Surrogate-model predictions

Crystal, Theory, Remark, Result
Pd(001) on Nb2C(01−12) (anti-CdI2 structure), ML-estimated r2SCAN+rVV10, "this method has passed no lab check, and failed one on pairs that react", reversible work per unit area to separate the interface into two free surfaces 4.17 J m-2
CrO2(110) (P4_2/mnm) with a TiSe2(0001) (P-3m1) overlayer, ML-estimated r2SCAN+rVV10, -, work per unit area to separate the interface into two free surfaces 0.67 J m-2
P-6m2 MoP(10-11) on R-3m Sb(0001), ML-estimated r2SCAN+rVV10, -, work per unit area to separate the interface into two free surfaces 1.54 J m-2
TaC(100) (Fm-3m) with a Ti2GaN(10-10) (P6_3/mmc) overlayer, ML-estimated r2SCAN+rVV10, -, work per unit area to separate the interface into two free surfaces 1.46 J m-2
TiRe(110) (Pm-3m) with a NdMg2(100) (Fd-3m) overlayer, ML-estimated r2SCAN+rVV10, -, work per unit area to separate the interface into two free surfaces 2.91 J m-2
Bi2TeO6(110) (Cmce) with an AlGaAs2(001) (P-4m2) [zincblende (100)] overlayer, ML-estimated r2SCAN+rVV10, -, work per unit area to separate the interface into two free surfaces 1.44 J m-2
Pnma PdSi(101) on P63/m Nb3S4(11-20), ML-estimated r2SCAN+rVV10, -, work per unit area to separate the interface into two free surfaces 1.26 J m-2
Fe(110) on diamond-structured C(110), ML-estimated r2SCAN+rVV10, this method failed its lab check, reversible work per unit area to separate the interface into two free surfaces 5.06 J m-2
ZrSe3(001) (P2_1/m) with a Mo3Si(100) (Pm-3n) overlayer, ML-estimated r2SCAN+rVV10, this method failed a lab check: work of separation, work per unit area to separate the interface into two free surfaces 2.19 J m-2
I4/mcm Ta5Si3(110) on P63/mmc Ru(0001), ML-estimated r2SCAN+rVV10, -, work per unit area to separate the interface into two free surfaces 4.98 J m-2
LaYO3(110) (Pnma) with a Ti3InN(111) (Pm-3m) overlayer, ML-estimated r2SCAN+rVV10, this method failed a lab check: work of separation, work per unit area to separate the interface into two free surfaces 2.05 J m-2
Pbcn AlTaO4(010) on F-43m GaN(110), ML-estimated r2SCAN+rVV10, -, work per unit area to separate the interface into two free surfaces 1.66 J m-2